Estimates, from a fitted model

Columns: ML-estimated heat conductivity [W/(cm K)]; ML-estimated atomic volume [Å^3]; ML-estimated melting point [K]
Ce₀.₁Zr₁.₉Sb = 0.0429, 22.6, 2152
Ga₂I = 0.0271, 28.8, 646
Co3Sb2Se6 = 0.0203, 20.0, 1073
HoGaO3 = 0.067, 11.61, 2112
Bi₂Cl₃I₆K₃ = 0.00276, 39.1, 754
S₀.₉₈Se₀.₀₂ = 0.0167, 25.8, 354
Sc0.74Ir2In1.26 = 0.289, 16.64, 1946
Ba0.3La0.001F2.7 = 0.0105, 16.09, 291